Estimated by a model fitted to DFT

- ZnO, Ta–F complex (Ta_Zn–F_i): estimated HSE (remark: shallow levels aren't counted) E(+2/+1) - E_VBM 2.1 eV
- AlN, C–Fe complex (C_N–Fe_Al): ML-HSE complex binding energy (p-type limit, EF = Ev, energy cost of separating the pair) 1.23 eV
- HfO2 (Pca21), Ta on Hf's site next to interstitial C: ML-HSE complex binding energy (Ta_Hf^{•} + C_i^{••••} → (Ta_Hf-C_i)^{•••••}, energy cost of separating the pair) -0.33 eV
- InGaZnO4 (P2/m, #10), S–Na complex (S_O–Na_i), alloy in an ordered configuration: ML-predicted HSE complex binding energy (S_O^{••••} + Na_i^{•} → (S_O-Na_i)^{•••••}, energy cost of separating the pair) -1.06 eV
- h-BN (P63/mmc, #194), Cl–vacancy complex (Cl_N–V_N): ML-predicted HSE complex binding energy (n-type limit, EF = Ec, energy cost of separating the pair) 1.41 eV
- antiferrodistortive SrTiO3, Na–Cl complex (Na_Sr–Cl_i): ML-HSE complex binding energy (Na_Sr′ + Cl_i^{•} → (Na_Sr-Cl_i)^{×}, energy cost of separating the pair) 0.29 eV
- corundum (Al2O3), Y–Zr complex (Y_Al–Zr_Al): ML-predicted HSE (remark: shallow levels aren't counted) E(+2/+1) - E_VBM 0.13 eV
- Si, substitutional Al paired with vanadium in an interstitial position: estimated HSE complex binding energy (p-type limit, EF = Ev, energy cost of separating the pair) 1.19 eV
- cubic diamond (C), O–Na complex (O_C–Na_i): ML-predicted HSE complex binding energy (O_C′ + Na_i^{•} → (O_C-Na_i)^{×}, energy cost of separating the pair) 3.3 eV
- beta-Si3N4, Nb–Y complex (Nb_Si–Y_Si): ML-estimated HSE (remark: shallow levels aren't counted) E(0/-1) - E_VBM 3.76 eV
- ZrO2 (P21/c), Cl migration by the vacancy mechanism, monoclinic, on O's site, paired with a vacancy of O, charge -1: ML-predicted r²SCAN migration barrier 2.83 eV
- MgO, Ga–Sr complex (Ga_Mg–Sr_Mg): estimated HSE (remark: shallow levels aren't counted) E_CBM - E(+1/-1) 0.91 eV